{"formula": "monoclinic HfNbO4", "sg": "C2/c, no. 15", "xc": "ML-r²SCAN+rVV10", "predicted energy band gap [eV]": 0.5}